# Properties predicted by machine learning for materials that may not exist (not first-principles results)

We ran an ML model of a dielectric-dependent hybrid+SOC on the interface of PbTiO3 with BaTiO3 on SrHf0.5Sn0.5O3(001) (remark: this method failed a lab check) and found that its hole barrier from the first layer into the second is 0.76 eV. We ran ML-r2SCAN meta-GGA on Er4Al2B2Se5Cl4O5 (space group #55) and found that its shear modulus is 23.6 GPa. We ran ML-r²SCAN+rVV10 on SrGeAs2 (space group #122) and found that its hole mass is 0.266 m_e. When rhombohedral KLaTe2(10-14) on top of cubic DyH2(110) is calculated with ML-r²SCAN+rVV10 (remark: this method failed a lab check), the work of separation is 0.90 J/m². When YAl(BO3)2 (space group C2) is calculated with ML-HSEsol, the formation energy is -3.09 eV/atom. When C7H6O3Se (space group Cm) is calculated with ML-r²SCAN+rVV10, the formation energy is -0.28 eV/atom. We ran ML-r²SCAN+rVV10 on the (10-1) face of CdGeSe (space group #11) and found that its work function is 4.40 eV. When melt-quenched amorphous tantalum aluminum lead bismuth oxide (Al/(Ta+Al+Pb+Bi) = 0.28, Pb/(Ta+Al+Pb+Bi) = 0.23, Bi/(Ta+Al+Pb+Bi) = 0.17) is calculated with ML-r²SCAN with HSE06's shift (remark: a learned potential made the glass; this method failed a lab check), the predicted Tauc gap is 3.97 eV.